Machine-learning estimates for possibly hypothetical materials (not first-principles results):

ML-r2SCAN+rVV10 with HSE06 band edges gives the P$\bar{6}$2m TaN (10$\bar{1}$0)/Pm$\bar{3}$m Ca$_3$SnO (100) interface (remark: this method failed a lab check) an electron barrier of 0.69 eV.